Estimates for ideal, clean interfaces

surrogate r2SCAN+rVV10 gives a film of cubic Bi2Ir2O7(100) on cubic La2Sn2O7(100) (remark: this method failed a lab check: work of separation) a W_sep of 3.16 J m-2.

surrogate r2SCAN+rVV10 predicts that a film of orthorhombic YScO3(110) on trigonal Tm2O2S(0001) has a W_sep of 1.59 J m-2.

surrogate r2SCAN+rVV10 gives a film of tetragonal TiAlN2(001) [rock salt (100)] on tetragonal Pt2Si(101) a W_sep of 2.65 J m-2.

surrogate r2SCAN+rVV10 gives a film of tetragonal Sn(101) on tetragonal TiAlN2(001) [rock salt (100)] a W_sep of 1.43 J m-2.

surrogate r2SCAN+rVV10 gives a film of cubic LaPb3(100) on orthorhombic Cs2P3(001) (remark: this method failed a lab check: work of separation) a W_sep of 0.36 J m-2.

surrogate r2SCAN+rVV10 gives a film of cubic Pt(110) on orthorhombic CrB(010) a W_sep of 5.04 J m-2.

surrogate r2SCAN+rVV10 gives AgMg(110) on MgSiN2(100) (β-NaFeO2 structure) (remark: this method failed its lab check) a W_sep of 1.68 J m-2.

surrogate r2SCAN+rVV10 predicts that the Sr(111)–YOF(0001) interface (remark: this method failed a lab check: a work of adhesion's change between two substrates) has a W_sep of 0.53 J m-2.

surrogate r2SCAN+rVV10 gives a film of tetragonal TaO2(100) on monoclinic MoO2(10-1) a W_sep of 3.98 J m-2.

surrogate r2SCAN+rVV10 gives a film of tetragonal ZnGa2Te4(100) on cubic UO3(100) a W_sep of 0.38 J m-2.

surrogate r2SCAN+rVV10 gives a film of cubic TiIr3(100) on cubic Co2FeAl(110) a W_sep of 5.13 J m-2.

surrogate r2SCAN+rVV10 gives I4/mmm In(110) on I-42d CuInS2(110) (remark: this method failed a lab check: work of separation) a W_sep of 0.8 J m-2.